Estimates, from a fitted model

For each compound: ML-estimated volume per atom V₀ [Å^3]; ML-estimated Debye temperature [K]
Pt0.96Pd0.04GeO4 (I4_1/a, tetragonal) 10.2 477
Ba2TiSi1.92Ge0.08O8 14.7 406
CaSi2Ir2 16.5 344
K3Tb3MgTe7 35 177
CsSmP4O12 14.6 367
ScHg2SbCl4 28 149
KO8ScW2 15.4 290
Ni2Hg2OI6 31 111
F10MgMn2 12.6 368
Yb2W21B6 14.2 363
SrZrV2O8 (C2/m) 14.9 387
Mn4Si4SnSb2H2O18 12.4 430
Ca1.67Tb0.33CoO4 (Cmce, orthorhombic) 12.1 465
Ba2AlFeAsO3 17.2 334
K3Mn8O10 13.3 410
PbH2CClN0.3O2.7 13.1 225
K5TiP2 34 208
Tm0.001Ni0.999MoO4 11.7 432
Tb3Ge4Ag4 19.9 297
Al2V3N 12.3 584
Er2TiPt5B2 15.1 276
Al4SnO8 (C2/m, monoclinic) 10.4 717
AlH10C14Br4S9 (P-1, triclinic) 16.0 201
RbSmTe2 38 172
BaAu2SnTe4 33 133
HgTbOS 19.5 189
RbHoMgTe3 35 161
Mg3Ga4V6Te24 29 170
Sm0.8Pr0.2 33 158
Ge0.95Si0.05O2 12.6 424
KHgHC2S2N4 17.1 189
Cu3Si5P6 17.2 467